Hf2Ta3AlB3 (P1, no. 1) by ML-DFT-PBEsol => shear modulus G 149 GPa